Estimated by a model fitted to DFT

## 4H-SiC, Sn_Si–V_Si pair carrying total charge +2
ML-predicted r2SCAN results
diffusion barrier: 6.39 eV

## HfZrO4 in Pc, Ge on Hf's site next to interstitial Hf, an ordered alloy
ML-HSE06 results
binding energy associated with Ge_Hf(-2) + Hf_i(+2) → Ge_Hf–Hf_i(0): 2.29 eV

## polar orthorhombic HfO2, Ba at a site normally held by Hf and a single S atom replacing O side by side
ML-HSE06 results
binding energy at E_F = the host's own trapped hole's level: 1.31 eV

## wurtzite GaN, Mn_Ga-O_i pair
estimated HSE06 results
remark: shallow levels aren't counted
ε(-1/-2) − E_V: 2.84 eV

## h-BN in P63/mmc, Na on B's site next to interstitial F
ML-HSE06 results
Fermi-level-dependent binding energy at the valence band's top: 2.63 eV

## Si in Fd-3m, Hf_Si + V_Si complex [-1], diamond-cubic
ML-estimated r2SCAN results
kinetic barrier to long-range diffusion: 2.28 eV

## β-Ga2O3, nearest-neighbour configuration of Co at an interstitial site and one Cl atom in place of a host O atom
ML-estimated HSE06 results
pair binding energy for a Fermi level at the conduction band's bottom: -0.52 eV

## diamond, Fe_i-Li_i complex
surrogate HSE06 results
binding energy (attraction positive) for Fe_i(+1) + Li_i(+1) → Fe_i–Li_i(+2): -0.36 eV